Approximate values from a learned model for materials that may not exist (not simulated directly)

- Rb2CdO2 [Pbcn], neutral missing rubidium atom (v_Rb), rubidium chemical potential at its upper limit: ML-DFT-r2SCAN unrelaxed defect formation energy 3.32 eV
- AuPd7Si8 [P-1], neutral missing silicon atom (v_Si), silicon chemical potential at its upper limit: ML-DFT-r2SCAN unrelaxed defect formation energy 0.90 eV
- Ca3V6Br4O18 [P-1], neutral missing vanadium atom (Va_V), vanadium chemical potential at its upper limit: ML-DFT-r2SCAN unrelaxed defect formation energy 16.7 eV
- N2GaC [P6_3/mmc], neutral missing carbon atom (v_C), carbon chemical potential at its upper limit: ML-DFT-r2SCAN unrelaxed defect formation energy 3.89 eV
- Nb6Ta5 [C2/m], neutral missing tantalum atom (v_Ta), tantalum chemical potential at its upper limit: ML-DFT-r2SCAN unrelaxed defect formation energy 3.40 eV
- Co4Rh5 [I4/mmm], neutral missing rhodium atom (v_Rh), rhodium chemical potential at its upper limit: ML-DFT-r2SCAN unrelaxed defect formation energy 1.71 eV
- Ti2InN [P63/mmc], neutral Ti vacancy, Ti-rich: ML-DFT-r2SCAN unrelaxed defect formation energy 3.00 eV
- calcium orthovanadate [R-3m], neutral missing vanadium atom (Va_V), vanadium chemical potential at its upper limit: ML-DFT-r2SCAN unrelaxed defect formation energy 17.6 eV
- AgScO2 [R-3m], neutral O vacancy, O-rich: ML-DFT-r2SCAN unrelaxed defect formation energy 5.5 eV
- SmSb3Se6 [P2_1/m], neutral missing antimony atom (v_Sb), antimony chemical potential at its upper limit: ML-r²SCAN+rVV10 unrelaxed defect formation energy 2.49 eV
- Cr7Co [Im-3m], neutral Co vacancy, Co-rich: ML-DFT-r2SCAN unrelaxed defect formation energy 2.35 eV
- aluminum vanadate [C2/m], neutral missing vanadium atom (Va_V), vanadium chemical potential at its upper limit: ML-DFT-r2SCAN unrelaxed defect formation energy 17.5 eV